Rough figures, taken from calculations and perturbed at random

3C-SiC (space group F-43m), Al on Si's site next to a vacancy of C by approximate HSE06 → binding energy of the +1 complex 1.52 eV
rutile GeO2, F on O's site next to Sb on Ge's site by approximate HSE06 → pair binding energy at total charge 0 0.56 eV